Learned estimates of DFT results for possibly hypothetical materials (not simulated directly).

With ML-r2SCAN meta-GGA, we obtain for the Ba2Cu2In(100) surface (Cmmm, no. 65) a work function of 2.50 eV.

With ML-r²SCAN, quasi-harmonic to first order, we obtain for ZnPt5P (P4/mmm, no. 123) a mean linear thermal expansion at 300 K by r2SCAN of 9.9 10⁻⁶/K.

Calculations on amorphous Ge68As20P12 with ML-r²SCAN+rVV10 (remark: a learned potential made the glass) yield a density of 4.97 g/cm³.

With ML-RPBE, we obtain for the (110) surface of CoAuGa2 (Fm-3m) an adsorption energy of N by RPBE of 0.76 eV.

With ML-RPBE, we obtain for the Mn2GeSi(100) surface (P2_1, no. 4) an adsorption energy of Cl by RPBE of -0.96 eV.

With ML-r²SCAN+rVV10, we obtain for Sr2PdAu (Fm-3m) a shear modulus of 20.9 GPa.

Calculations on Cs6TlYSb4 (P2_1/m, no. 11) (temperature: 300) with ML-r2SCAN meta-GGA yield a mean lattice thermal conductivity with one isotope of each element at 300 K by the Boltzmann equation in r2SCAN of 0.248 W/(m K).

With ML-r²SCAN, without spin-orbit coupling, over all directions, we obtain for Li2BaGeTe4 (Cm) an electron effective mass of 0.35 electron masses.

Calculations on amorphous Y0.6Al0.4O1.5 on monolayer WS2 with ML-r²SCAN with hybrid band edges (remark: a learned potential made the glass; this method failed a lab check) yield an electron barrier of 2.89 eV.

With ML-r2SCAN meta-GGA, we obtain for the Ni2ZnO3(010) surface (Imm2, no. 44) an ionization energy of 5.04 eV.

Calculations on K2PrSbS4 (I4_1/amd, no. 141) with ML-r²SCAN+rVV10 yield an electron effective mass of 0.34 electron masses.

Calculations on Zn6Os2Al (Fm-3m, no. 225) with ML-r2SCAN meta-GGA yield a predicted band gap of 0.00 eV.

Calculations on amorphous CaO-Ta2O5 (molar ratio 98:2) with ML-r2SCAN meta-GGA (remark: a learned potential made the glass) yield a static dielectric constant of 14.1.

Calculations on MgPbN18O6F24 (P1, no. 1) with ML-r²SCAN+rVV10 yield a hole mass of 21.5 m_e.

Calculations on BaSrCl4 (Fm-3m) with ML-HSE06 hybrid DFT yield a predicted band gap of 6.49 eV.

With ML-r2SCAN meta-GGA, we obtain for the (221) surface plane of Na3N (sodium nitride) (Pm-3n, no. 223) a surface energy of 0.31 J/m².

Calculations on LaNi2 (Fd-3m, no. 227) with ML-r2SCAN meta-GGA yield a phonon-limited resistivity at 300 K of 30.5 μΩ cm.

With ML-r²SCAN with HSE06 band edges, we obtain for a Ba interstitial (Ba_{i}) in BaSc2S4 (Pnma, no. 62) (defect formation energy minimized over growth conditions) (remark: further charges may be stable) a formation energy with Fermi level in mid gap of 4.20 eV.

With an ML model of a dielectric-dependent hybrid + spin-orbit coupling, we obtain for a β-AlGa0.75In0.25O3/β-In0.5Al0.5GaO3 heterostructure on a (001) β-Al0.75Ga1.25O3 substrate (remark: this method failed a lab check) an electron barrier from the first layer into the second of -0.63 eV.

Calculations on Mg4AlGaCo6S16 (P1, no. 1) with ML-r2SCAN meta-GGA yield a mean lattice thermal conductivity with one isotope of each element at 300 K by the Boltzmann equation in r2SCAN of 12.0 W/(m K).

Calculations on amorphous Hf0.53Zr0.27Ta0.2O1.92N0.12 with ML-r2SCAN meta-GGA (remark: a learned potential made the glass) yield a static dielectric constant of 21.3.

With ML-r²SCAN with HSE06's shift, we obtain for amorphous SiO2-GeO2-Al2O3 (molar ratio 62.9:24.7:12.4) (remark: a learned potential made the glass; this method failed a lab check) a predicted Tauc gap of 5.55 eV.

Calculations on a TiC(100) contact to monolayer BiOBr with ML-r²SCAN+rVV10 yield a unrelaxed work of separation of 0.33 J/m².

With ML-DD-RSH-CAM, we obtain for an In vacancy (V_{In}) in Sr9In2Zn4O14 (C2/m, no. 12) (remark: further charges may be stable) a transition level above valence band (0/-1) of 1.45 eV.